Neural-network predictions for materials that may not exist (not calculations).

ML-r2SCAN shifted to the HSE06 gap run on Mg3AsN in P4/mbm, no. 127 finished: birefringence Δn at 589 nm = 0.0220
ML-DFT-r2SCAN run on Hf12C3N3O4 in Cm, no. 8 finished: reflectance at a wavelength of 450 nm = 46.5 %
ML-DFT-r2SCAN run on Nb5Si3 in P63/mcm finished: ρ_0λ along the best axis = 17.7 ×10⁻¹⁶ Ω m²
ML-DFT-r2SCAN run on Sr2MgGa2Pd4O in R-3m, no. 166 finished: D(E_F) with spin-orbit interaction = 0.345 per eV per atom